Calculated results with some random noise added

Crystal  Space group  Case  Method  Transition level above valence band (0/-2) [eV]
monoclinic HfO2  P21/c  yttrium substituting for hafnium next to a H_i interstitial  approximate HSE06  3.94